Throughout this document, values are a machine-learned model's estimates of what the named functional would produce, not calculations or measurements. Some random noise has been added.

Modelling Te on the Ge sublattice in the first coordination shell of Pd occupying one Ge site in Ge (Fd-3m) with ML-estimated HSE06, one finds that the pair stabilization energy (energy saved by combining two neutral defects into a neutral complex) is 2.0 eV.
For La at a site normally held by Ge next to Y occupying one Ge site in germanium (remark: all defects neutral), we find the ML-estimated HSE06 defect-pair binding energy to be 2.0 eV.
For a pair of adjacent defects in silicon comprising one Li atom in an interstitial position and Zn substituting for Si, ML-estimated HSE06 gives the pairing energy (isolated neutral defects minus neutral pair, positive if bound) as 1.6 eV.
Next is the Mo_i defect held at a vacancy decorated with two Bi on adjacent substitutional sites in germanium, where ML-estimated HSE06 puts the incremental binding energy (separate cluster and interstitial minus the combined complex, all neutral) at 1.7 eV.
In this work, the defect-pair binding energy (all species neutral, positive for attraction) for a complex of As occupying one Si site and a single Ti interstitial at nearest-neighbour separation in Si at the ML-estimated HSE06 level is 0.4 eV.
The ML-estimated HSE06 result for the trapping energy (energy released when the neutral cluster binds one more neutral interstitial) of Ta at an interstitial site attached to a vacancy whose nearest neighbours include three S in silicon is about 2.4 eV.
The ML-estimated HSE06 number for the defect-pair binding energy (all species neutral, positive for attraction) of a pair of adjacent defects in SiGe, ordered as zinc blende (the real alloy is random) comprising the Pd interstitial and interstitial Sc is about 1.0 eV.
For a vacancy with two Zn on neighbouring lattice sites in germanium after capturing one Hf atom in an interstitial position, the ML-estimated HSE06 neutral-interstitial binding energy is 2.7 eV.
The table lists the ML-estimated HSE06 binding energy of the added interstitial for silicon containing one F atom in an interstitial position attached to a vacancy whose nearest neighbours include two Be (remark: all defects neutral) as about 3.3 eV.
For substitutional B and substitutional Li on the Ge site in adjacent positions in the germanium lattice, ML-estimated HSE06 gives the neutral-pair binding energy as 0.80 eV.
According to ML-estimated HSE06, the pair binding energy for the 1NN complex of Hf occupying one Ge site with Se on the Ge sublattice in SiGe, ordered as zinc blende (the real alloy is random) (remark: all defects neutral) equals 0.6 eV.
The defect-pair binding energy (all species neutral, positive for attraction) for a pair of adjacent defects in SiGe, ordered as zinc blende (the real alloy is random) comprising Ni substituting for Ge and the Ge vacancy, according to ML-estimated HSE06, is 0.0 eV.
